* Cu3Au (111) in contact with Ti-terminated Ti3AlC2 (0001): ML-r2SCAN+rVV10 (remark: this method failed a lab check) work of separation 4.11 J/m²
* Cu(111) on PdCoO2(01−12) (delafossite structure): ML-r2SCAN+rVV10 (remark: this method failed a lab check) work of separation 2.11 J/m²
* CuPd(110) on C(111) (diamond structure): ML-r2SCAN+rVV10 (remark: this method failed a lab check) work of separation 1.79 J/m²
* Pd (001) in contact with zinc blende-structured SiC (110): ML-r2SCAN+rVV10 (remark: this method failed a lab check) work of separation 3.78 J/m²
* Pb (111) in contact with corundum-structured In2O3 (0001): ML-r2SCAN+rVV10 (remark: this method failed a lab check) work of separation 0.99 J/m²
* Au (111) in contact with TaC (001): ML-r2SCAN+rVV10 (remark: this method failed a lab check) work of separation 1.90 J/m²
* Nb(110) on Na2O(111) (antifluorite structure): ML-r2SCAN+rVV10 (remark: this method failed a lab check) work of separation 0.53 J/m²
* Ni (001) in contact with NiSi2 (110): ML-r2SCAN+rVV10 (remark: this method failed a lab check) work of separation 4.33 J/m²